Learned estimates of DFT results for real and hypothetical materials:

With ML-PBEsol, we obtain for Si2Se3 (P-3m1) an intrinsic resistivity at 300 K of 44.6 μΩ cm.
With ML-r2SCAN+rVV10, we obtain for non-crystalline HfO2-SiO2-Al2O3 (26.6 mol% SiO2 and 6.4 mol% Al2O3, balance HfO2) (remark: a learned potential made the glass) a mass density ρ_m of 6.97 g/cm3.
With ML-r2SCAN, we obtain for amorphous SiO2/HfO2 with an oxide layer of 50% B and 50% Ca (remark: a learned potential made the glass; this method failed a lab check; the HfO2 is largely crystalline) a ΔV_th of -0.605 V.
Calculations on CrSrBaO4 (P2_1/m) with ML-r2SCAN+U yield an effective mass of holes of 14.0 m₀.
With ML-r2SCAN, we obtain for non-crystalline GeO2-Nb2O5-La2O3-SiO2 (21.3 mol% Nb2O5, 15.5 mol% SiO2 and 7.7 mol% La2O3, balance GeO2) (remark: a learned potential made the glass) a static k value of 11.4.
With ML-HSE06, we obtain for MoInMg2O6 (P1) a high-frequency dielectric constant ε_∞ of 4.42.
Calculations on Hf2Si3Ni5O15 (P31m) with ML-r2SCAN+U (remark: without LO-TO splitting) yield a maximum zone-center phonon frequency (no LO-TO splitting) of 1038 cm⁻¹.
With ML-r2SCAN+rVV10 with HSE06 band edges, we obtain for Pb2ZrTiO6 (110) [perovskite (100)] deposited on CuGaS2 (110) a band offset VBM(film) − VBM(substrate) of -1.41 eV.